# Approximate values from a learned model for materials that may not exist (not calculations)

[ML-r²SCAN+rVV10] amorphous Ge₈Sb₂₁Se₁₈Ta₅₃ (remark: a learned potential made the glass): E-modulus = 85 GPa